Surrogate-model predictions

With estimated hybrid DFT (HSE06), we obtain for a Ge-on-C substitution next to a vanadium-on-Si substitution in 4H-SiC (P63mc, no. 186) a pair binding energy (positive means attraction) for Ge_C^× + vanadium_Si′ -> (Ge_C-vanadium_Si)′ of 0.34 eV.